Machine-learning estimates, not calculations

Within estimated HSE06, the nearest-neighbour configuration of N at a site normally held by O and Sn occupying one Hf site in monoclinic HfO2 (space group P21/c) (remark: shallow levels aren't counted) is found to have a thermodynamic -1/-3 level above the valence band of 4.99 eV. Within ML-HSE06, C_O bound to a nearest-neighbour O vacancy [+2] in α-quartz SiO2 is found to have a kinetic barrier to long-range diffusion of 3.79 eV. Within ML-HSE06, one Li atom in place of a host Al atom immediately neighbouring Ti substituting for Al in alpha-Al2O3 (space group R-3c) is found to have a stabilization energy of the pair in Li_Al(-2) + Ti_Al(-1) → Li_Al–Ti_Al(-3) of -0.91 eV. Within ML-estimated r2SCAN, C on N moving with a neighbouring V_N carrying total charge 0 in β-Si3N4 is found to have a migration barrier of 5.1 eV. Within ML-predicted HSE06, a complex of a H_Si substitution and phosphorus at a silicon site in 3C-SiC (remark: shallow levels aren't counted) is found to have a transition level below conduction band (0/-1) of 0.1 eV. Within ML-HSE06, Cu at a site normally held by Ga as a nearest neighbour of one K atom in place of a host Ga atom in zinc-blende GaAs (space group F-43m) is found to have a binding energy (positive if they attract) (between neutral defects) of 0.66 eV. Within ML-HSE06, silicon on the gallium site next to a beryllium interstitial in wurtzite GaN (remark: shallow levels aren't counted) is found to have an energy of the +3/+1 transition above the valence band top of 2.81 eV. Within surrogate r2SCAN, Ba_B bound to a nearest-neighbour B vacancy [-4] in cubic BN is found to have a hopping barrier for long-range diffusion of 3.96 eV.